# Values estimated by a neural network (not simulated directly)

When Pd6Sn2Ge in Pnma is calculated with ML-r2SCAN meta-GGA (remark: without LO-TO splitting), the maximum zone-center phonon frequency (no LO-TO splitting) is 235 cm⁻¹.
We ran ML-r2SCAN+U on Sr3AsMn2Ti2O12 in P1 and found that its B0 is 166 GPa.
We ran ML-r2SCAN meta-GGA on InRhIrO6 in P-31c and found that its shear modulus is 73 GPa.
We ran ML-r2SCAN meta-GGA on Y2RhMn in Cmcm and found that its ωp is 2.36 eV.
We ran ML-r2SCAN+U on PaTi2Fe20CoO30 in C2/c (at 300 kelvin) and found that its lattice thermal conductivity κ_pure of isotopically pure material is 6.8 W/(m K).
We ran ML-r2SCAN meta-GGA on Hf2Ti4Sc2N in I4/mmm and found that its B0 is 103 GPa.
When a-In0.35Sn0.25Al0.25Ga0.15Ox is calculated with ML-r2SCAN+rVV10 (remark: a learned potential made the glass), the mass density ρm is 5.81 g/cc.
When 1L hafnium diselenide/nickel(111) is calculated with ML-r2SCAN+rVV10, the unrelaxed interfacial cleavage energy is 1.13 J/m^2.